NHfO4Cl in Pca21 was studied in ML-HSE06 hybrid DFT, where its predicted E_gap equals 4.66 eV. Within ML-HSE06 hybrid DFT, La3YO4Br4 in Amm2, #38 is found to have a predicted E_gap of 5.35 eV. Within ML-HSE06 hybrid DFT, CuV2(PO4)3 in R-3c, #167 is found to have a predicted E_gap of 1.38 eV. Within ML-HSE06 hybrid DFT, W2SiSe6 in Aem2, #39 is found to have a predicted E_gap of 1.61 eV. Within ML-HSE06 hybrid DFT, Ni5Sc8Zn4O21 in I4/m is found to have a predicted E_gap of 4.20 eV. Within ML-HSE06 hybrid DFT, the calcium samarium zirconium nitride CaSm2ZrN4 in P2/m, #10 (remark: 4f levels left out) is found to have a predicted E_gap of 0.82 eV. Hf(BH4)2F2 in I-4, #82 was studied in ML-HSE06 hybrid DFT, where its predicted E_gap equals 5.97 eV. Within ML-HSE06 hybrid DFT, Zn3Cd3Te2S4 in Cmc2_1, #36 is found to have a predicted E_gap of 2.04 eV. the palladium zirconium telluride PdZr2Te4 in Fd-3m, #227 was studied in ML-HSE06 hybrid DFT, where its predicted E_gap equals 0.00 eV. the cesium copper hafnium fluoride Cs2Cu3HfF12 in Amm2, #38 was studied in ML-GW (G₀W₀@HSE06), where its predicted E_gap equals 6.23 eV. Within ML-HSE06 hybrid DFT, the zirconium sulfide Zr5S8 in P6/mmm, #191 is found to have a predicted E_gap of 0.00 eV. Within ML-HSE06 hybrid DFT, Cs3Y2BiTe6 in P1 is found to have a predicted E_gap of 2.29 eV. Within ML-HSE06 hybrid DFT, Sr4Fe9O17 in C2 is found to have a predicted E_gap of 1.51 eV. Within ML-HSE06+D3, Sb4Te3Se3 in P-1, #2 is found to have a predicted E_gap of 0.69 eV. Within ML-GW (G₀W₀@r²SCAN), the hafnium magnesium titanium nitride HfMg4Ti3N8 in C2, #5 is found to have a predicted E_gap of 1.66 eV. Within ML-HSE06 hybrid DFT, Ta2In10Sb3Mo5O40 in R-3, #148 is found to have a predicted E_gap of 1.33 eV. Cs3Ti8O8N4 in Pnma, #62 was studied in ML-HSE06 hybrid DFT, where its predicted E_gap equals 0.03 eV. Within ML-HSE06 hybrid DFT, V7IrBr8Cl8 in C222, #21 is found to have a predicted E_gap of 2.50 eV. Within ML-HSE06 hybrid DFT, the neodymium cesium chloride NdCsCl4 in P4/nbm, #125 (remark: 4f levels left out) is found to have a predicted E_gap of 5.68 eV. Within ML-HSE06 hybrid DFT, the strontium scandium vanadium sulfide Sr2ScV3S9 in Pma2, #28 is found to have a predicted E_gap of 1.32 eV. Within ML-HSE06 hybrid DFT, the cerium indium telluride Ce3InTe2 in Immm, #71 is found to have a predicted E_gap of 0.00 eV. C11H12BClN2 in P-1, #2 was studied in ML-HSE06 hybrid DFT, where its predicted E_gap equals 3.39 eV. CsIr2S4 in Pm was studied in ML-HSE06 hybrid DFT, where its predicted E_gap equals 0.03 eV. Within ML-HSE06 hybrid DFT, Sr2SnSbS5 in Cmc2_1, #36 is found to have a predicted E_gap of 0.00 eV. Within ML-HSE06 hybrid DFT, Ga3PSe3 in Pmn2_1, #31 is found to have a predicted E_gap of 1.51 eV. C10H22S2N2O4 in P-1, #2 was studied in ML-HSE06 hybrid DFT, where its predicted E_gap equals 5.51 eV. MgSb3NbO11 in P6322 was studied in ML-HSE06 hybrid DFT, where its predicted E_gap equals 3.77 eV. Sc2GaSbS3 in P2_1/c, #14 was studied in ML-HSE06 hybrid DFT, where its predicted E_gap equals 0.58 eV. Within ML-HSE06 hybrid DFT, NaNb2CN2 in P6_3/mmc, #194 is found to have a predicted E_gap of 0.00 eV. the tantalum tin carbide Ta2SnC in P6_3/mmc, #194 was studied in ML-HSE06 hybrid DFT, where its predicted E_gap equals 0.00 eV. arsenic trisulfide in P6_3, #173 was studied in ML-HSE06 hybrid DFT, where its predicted E_gap equals 2.72 eV. Be2ZnTe3 in Cc was studied in ML-DD-r²SCANH with spin-orbit coupling, where its predicted E_gap equals 2.76 eV.